Machine-learning estimates, not calculations

Compound; Space group; Case; Method; Remark; Result
ferroelectric orthorhombic HfO2; -; nearest-neighbor pair of zirconium at a hafnium site and selenium in place of one oxygen atom; ML-HSE06; shallow levels aren't counted; CBM-referenced depth of ε(+4/+2) 5.02 eV
diamond cubic Si; -; Ga_Si-Pd_Si complex; ML-predicted HSE06; shallow levels aren't counted; charge transition level (+1/0) below the conduction band minimum 0.69 eV
bixbyite In2O3; Ia-3; complex of fluorine at an oxygen site and a chromium atom at an interstitial site; ML-predicted HSE06; shallow levels aren't counted; energy of the +4/+3 transition below the conduction band bottom 1.59 eV